1. C13H12Br2N2Zn (space group P-1), temperature: 300: ML-r2SCAN+rVV10 κL (avg., isotopically pure, 300 K, r2SCAN-BTE) 1.2 W/m·K